Estimated by a model fitted to DFT

Task: estimate the estimated HSE06 result for one P atom in place of a host O atom adjacent to a single Hf vacancy in HfZrO4 (Pc) (an ordered alloy) (remark: shallow levels aren't counted).
Answer: transition level above valence band (+1/-1) 2.68 eV

Q: What does estimated HSE06 give for the Ge_Al substitutional defect adjacent to Te substituting for N in wurtzite AlN?
A: The neutral binding energy is 2.6 eV.

Task: estimate the estimated HSE06 result for a single B atom replacing W next to the C_i defect in bulk 2H-WSe2.
Answer: binding energy when E_F lies at the valence band's top 2.22 eV

Q: What does surrogate HSE06 give for Ca_i^+2 in ZrO2 (P42/nmc) (tetragonal)?
A: The migration barrier is 2.06 eV.

Task: estimate the surrogate HSE06 result for a single B vacancy paired with La substituting for B at nearest-neighbour distance in cubic BAs.
Answer: pair binding energy at total charge -2 1.07 eV

Q: What does ML-HSE06 give for Be on Hf's site next to S on O's site in monoclinic HfO2?
A: The pair binding energy at total charge +4 is 5.68 eV.

Task: estimate the ML-predicted HSE06 result for bismuth in place of one carbon atom next to a S_C substitution in 4H-SiC (remark: shallow levels aren't counted).
Answer: +3/+1 level relative to the VBM 1.82 eV

Q: What does estimated HSE06 give for a complex of sulfur on the arsenic site and interstitial lithium in zinc-blende GaAs (remark: shallow levels aren't counted)?
A: The +2/0 level relative to the VBM is 1.14 eV.

Task: estimate the ML-HSE06 result for an As_In substitution paired with Mg on the In site in zinc-blende InP (F-43m).
Answer: binding energy in the neutral charge state 1.26 eV

Q: What does surrogate HSE06 give for arsenic migration by the vacancy mechanism in TiO2 (I41/amd) (anatase, on Ti's site, paired with a vacancy of Ti, charge -3)?
A: The migration barrier is 2.53 eV.

Q: What does ML-r2SCAN give for Ca migration by the vacancy mechanism in GaP (F-43m) (zinc-blende, on Ga's site, paired with a vacancy of Ga, charge -4)?
A: The migration enthalpy is 2.24 eV.

Task: estimate the ML-estimated r2SCAN result for the interstitial Pd atom carrying total charge +2 in BeO (wurtzite).
Answer: rate-limiting migration barrier 1.34 eV

Task: estimate the ML-HSE06 result for Li substituting for Zn paired with a Mn interstitial in InGaZnO4 (P2/m) (an ordered alloy).
Answer: E_B (neutral) 2.98 eV

Q: What does ML-estimated HSE06 give for the N_O-W_Al complex in α-Al2O3 (R-3c)?
A: The fixed-charge binding energy (q = +4) is -0.67 eV.

Q: What does surrogate r2SCAN give for migration of interstitial Al in Cu2O (Pn-3m) (cuprite, charge +1)?
A: The hopping barrier for long-range diffusion is 0.82 eV.

Q: What does ML-r2SCAN give for interstitial Bi atoms, q = +3 in CaF2 (fluorite-type)?
A: The migration barrier is 1.96 eV.

Q: What does estimated HSE06 give for the Cr_i-Mn_i complex in silicon (remark: shallow levels aren't counted)?
A: The +2/+1 transition level relative to the CBM (downward) is 0.77 eV.

Q: What does estimated HSE06 give for K at an interstitial site and C at a site normally held by O side by side in wurtzite ZnO (remark: shallow levels aren't counted)?
A: The +3/+1 charge-state transition energy above the VBM is 0.43 eV.

Task: estimate the estimated HSE06 result for a nearest-neighbor pair of Na substituting for Ga and Cu replacing a Ga atom in wurtzite GaN.
Answer: binding energy evaluated at the valence band's top 0.81 eV

Task: estimate the ML-hybrid DFT (HSE06) result for substitutional silicon paired with a vanadium interstitial in cubic carbon (Fd-3m).
Answer: binding energy (positive if they attract) (Fermi level at mid-gap) 0.47 eV

Task: estimate the estimated HSE06 result for Cu on Mg's site next to N on O's site in periclase (MgO).
Answer: binding energy (positive if they attract) (Cu_Mg(0) + N_O(-1) → Cu_Mg–N_O(-1)) 0.78 eV

Task: estimate the ML-predicted HSE06 result for I on the O sublattice and a single Ga atom replacing Ge on neighbouring sites in quartz-type GeO2.
Answer: reaction energy gain for Ga_Ge(0) + I_O(+2) → Ga_Ge–I_O(+2) 2.16 eV

Q: What does surrogate HSE06 give for Sb on Al's site next to a vacancy of La in rhombohedral perovskite LaAlO3 (remark: shallow levels aren't counted)?
A: The transition level for +2/+1 relative to the VBM is 0.27 eV.

Q: What does ML-r2SCAN give for O hopping via vacancies in Ir (Fm-3m) (fcc, on Ir's site, paired with a vacancy of Ir)?
A: The diffusion barrier is 1.46 eV.